At the ML-r2SCAN+rVV10 with HSE06 band edges level, Fm-3m SrSe(100) on Pa-3 SrN2O6(100) shows a VBO (SrSe relative to SrN2O6) of 4.54 eV. At the ML-r2SCAN+rVV10 with HSE06 band edges level, trigonal SnS2(0001) on trigonal AgScSe2(10-14), lattice match 2 shows a VBO (SnS2 relative to AgScSe2) of -1.92 eV. At the ML-r2SCAN+rVV10 with HSE06 band edges level, defect chalcopyrite ZnIn2Te4(100) on rhombohedral YOF(0001) shows a VBO (ZnIn2Te4 relative to YOF) of 1.49 eV. According to ML-r2SCAN+rVV10 with HSE06 band edges, monoclinic Ca3V2O8(100) on α-B6O(10-11) has a VBO (Ca3V2O8 relative to B6O) of -2.71 eV. According to ML-r2SCAN+rVV10 with HSE06 band edges, Pna21 CdP2(100) on R3c LiNbO3(11-20) has a VBO (CdP2 relative to LiNbO3) of 3.44 eV. According to ML-r2SCAN+rVV10 with HSE06 band edges, tetragonal Pb2ZrTiO6(110) [perovskite (100)] on cubic ZrO2(111) has a VBO (Pb2ZrTiO6 relative to ZrO2) of 1.01 eV. At the ML-r2SCAN+rVV10 with HSE06 band edges level, antifluorite K2S(111) on rhombohedral RbNdO2(10-14) (remark: 4f levels left out) shows a VBO (K2S relative to RbNdO2) of 0.35 eV. According to ML-r2SCAN+rVV10 with HSE06 band edges, antifluorite Li2O(111) on cubic GaAs(110) has a VBO (Li2O relative to GaAs) of -0.56 eV. At the ML-r2SCAN+rVV10 with HSE06 band edges level, hexagonal TlInS2(0001) on cubic Si(111) shows a VBO (TlInS2 relative to Si) of 0.09 eV. According to ML-r2SCAN+rVV10 with HSE06 band edges, Pnma SrZrO3(001) on R-3m LiCoO2(10-14) has a VBO (SrZrO3 relative to LiCoO2) of -1.11 eV. At the ML-r2SCAN+rVV10 with HSE06 band edges level, hexagonal MgTe(10-10) on monoclinic InGa3N4(010) [wurtzite (11-20)] shows a VBO (MgTe relative to InGa3N4) of 0.59 eV. At the ML-r2SCAN+rVV10 with HSE06 band edges level, orthorhombic CaSc2O4(001) on cubic Li2AgSb(100) shows a VBO (CaSc2O4 relative to Li2AgSb) of -4.46 eV. At the ML-r2SCAN+rVV10 with HSE06 band edges level, cubic ErAuSn(110) on hexagonal GaN(11-20), lattice match 3 (remark: 4f levels left out) shows a VBO (ErAuSn relative to GaN) of 2.29 eV. According to ML-r2SCAN+rVV10 with HSE06 band edges, rhombohedral NaLuS2(0001) on orthorhombic K2S3(100) has a VBO (NaLuS2 relative to K2S3) of 0.86 eV. At the ML-r2SCAN+rVV10 with HSE06 band edges level, Pnma MoO3(100) on P-3m1 BaMg2Bi2(10-11) shows a VBO (MoO3 relative to BaMg2Bi2) of -3.40 eV. At the ML-r2SCAN+rVV10 with HSE06 band edges level, Fd-3m ZnAl2S4(100) on Fm-3m Na2Se(110) shows a VBO (ZnAl2S4 relative to Na2Se) of -0.76 eV. At the ML-r2SCAN+rVV10 with HSE06 band edges level, cubic PtP2(100) on monoclinic As2S3(010) shows a VBO (PtP2 relative to As2S3) of 0.56 eV. At the ML-r2SCAN+rVV10 with HSE06 band edges level, orthorhombic SrGd2O4(001) on tetragonal AgAlSe2(101) (remark: 4f levels left out) shows a VBO (SrGd2O4 relative to AgAlSe2) of -1.43 eV. According to ML-r2SCAN+rVV10 with HSE06 band edges, P21/c As2Se3(010) on C2/c Ta2O5(100) has a VBO (As2Se3 relative to Ta2O5) of 2.79 eV. According to ML-r2SCAN+rVV10 with HSE06 band edges, monoclinic LaTaO4(001) on orthorhombic SrHfO3(101), lattice match 2 has a VBO (LaTaO4 relative to SrHfO3) of 0.16 eV. According to ML-r2SCAN+rVV10 with HSE06 band edges, rhombohedral InSe(0001) on hexagonal ZnO(10-10) has a VBO (InSe relative to ZnO) of 0.85 eV. According to ML-r2SCAN+rVV10 with HSE06 band edges, hexagonal In2Se3(10-10) on cubic InP(110) has a VBO (In2Se3 relative to InP) of -0.44 eV. According to ML-r2SCAN+rVV10 with HSE06 band edges, cubic NbRuSb(110) on trigonal MgCl2(0001) has a VBO (NbRuSb relative to MgCl2) of 5.00 eV. According to ML-r2SCAN+rVV10 with HSE06 band edges, I-42d AgInS2(110) on Fm-3m CeO2(110) has a VBO (AgInS2 relative to CeO2) of 2.06 eV.